{"compound": "BaTiO3/BaxPb1−xSnO3 (x = 0.5), (001) orientation, at the in-plane lattice constant of Ca0.5Pb0.5HfO3", "method": "an ML model of a dielectric-dependent hybrid + SOC", "remark": "this method failed a lab check", "hole barrier from the first layer into the second layer [eV]": 0.3}
{"compound": "AcCl3", "space_group": "P63/m", "system": "O_Cl defect", "method": "ML-HSE", "remark": "further charges may be stable", "(-/0) level relative to the valence band maximum [eV]": 1.8}
{"compound": "In0.625Al0.375As0.6875P0.3125/AlP1−xSbx (x = 0.375), (001) orientation, at the in-plane lattice constant of In0.375Al0.625As", "method": "ML-HSE06 + SOC", "remark": "this method failed a lab check", "hole barrier from the first layer into the second layer [eV]": -0.2}
{"compound": "non-crystalline (TiO2)0.511(HfO2)0.402(P2O5)0.087", "method": "ML-r²SCAN+rVV10", "remark": "a learned potential made the glass", "tensile modulus [GPa]": 109}
{"compound": "non-crystalline GeO2–ZnO (87 mol% GeO2, 13 mol% ZnO)", "method": "ML-r²SCAN", "remark": "a learned potential made the glass", "dielectric constant κ (static)": 6.7}
{"compound": "C2/c Pd5B2(201) on P42/nmc HfO2(001)", "method": "ML-r²SCAN+rVV10 with HSE06 band edges", "remark": "this method failed a lab check", "ΦBn [eV]": 1.9}
{"compound": "Ba2InF7", "space_group": "P4/mbm", "method": "ML-r²SCAN", "enthalpy of formation [eV per atom]": -3.6}
{"compound": "Pt2HfSe6", "space_group": "P42/mnm", "method": "ML-r²SCAN, quasi-harmonic to first order", "average linear CTE at 300 K (r2SCAN) [×10⁻⁶ K⁻¹]": 7}